{"compound": "KLaO12Sr2Ti4", "space_group": "P-42m, No. 111", "method": "ML-r2SCAN", "conduction-band effective mass [m0]": 0.71}
{"compound": "rhombohedral ZnTiO3(10-14) on cubic La2Hf2O7(110)", "method": "ML-r2SCAN+rVV10", "remark": "this method failed a lab check", "separation work [J/m²]": 1.13}
{"compound": "HfY2Zn3", "space_group": "Pmm2, No. 25", "method": "ML-r2SCAN", "modulus of rigidity [GPa]": 42.5}
{"compound": "Zr3Be on amorphous HfO2", "method": "ML-r2SCAN", "remark": "a learned potential made the glass; this method failed a lab check", "Φm,eff [eV]": 3.51}
{"compound": "GeS4Sr2", "space_group": "Ama2, No. 40", "system": "point defect N_Ge", "method": "ML-DD-RSH-CAM", "remark": "further charges may be stable", "trap level Et − Ev (0/+) [eV]": 2.41}
{"compound": "SiO2(110) [I-42d] on tetragonal WSi2(001)", "method": "ML-r2SCAN+rVV10", "remark": "this method failed a lab check", "separation work [J/m²]": 2.09}
{"compound": "a-SiO2/a-HfO2 heterostructure with a ternary oxide interlayer of 50 cation% Mo and 50 cation% Y", "method": "ML-r2SCAN", "remark": "a learned potential made the glass; this method failed a lab check; the HfO2 is largely crystalline", "threshold voltage shift [V]": -0.257}
{"compound": "Au2Fe4Ga5", "space_group": "P2/m, No. 10", "method": "ML-r2SCAN", "unscreened plasma frequency [eV]": 3.65}
{"compound": "tetragonal AgYTe2(001) on cubic BP(110)", "method": "ML-r2SCAN+rVV10", "remark": "this method failed a lab check", "separation work [J/m²]": 0.75}
{"compound": "InAs0.3125P0.6875/In0.375Al0.625As0.75P0.25 on InP(110)", "method": "ML-HSE06+SOC", "remark": "this method failed a lab check", "ΔEc (In0.375Al0.625As0.75P0.25 relative to InAs0.3125P0.6875) [eV]": 0.51}
{"compound": "cubic LuRh2(100)/cubic SrTe(100) Schottky contact", "method": "ML-r2SCAN+rVV10 with HSE06 band edges", "remark": "this method failed a lab check", "φBn [eV]": 0.66}
{"compound": "C5H12ClN", "space_group": "P21/c, No. 14", "method": "ML-HSE06", "predicted band gap [eV]": 6.84}
{"compound": "GaN–Si0.9Ba0.1O1.9 interface", "method": "ML-r2SCAN with hybrid band edges", "remark": "a learned potential made the glass; this method failed a lab check", "ΔEc (Si0.9Ba0.1O1.9 relative to GaN) [eV]": 3.55}
{"compound": "AuCu2Hf3Zr3", "space_group": "I4mm, No. 107", "system": "(001) face", "method": "ML-r2SCAN", "surface formation energy [J/m²]": 1.68}
{"compound": "ordered Ba0.5Sr0.25Ca0.25", "space_group": "F-43m, No. 216", "system": "strontium–barium anti-site defect pair, charge: 0", "method": "ML-r2SCAN", "antisite pair formation energy (nearby sites) [eV]": -0.18}
{"compound": "Bi6La3O28Pb8Zn3", "space_group": "P4mm, No. 99", "method": "ML-HSE06", "predicted band gap [eV]": 0.03}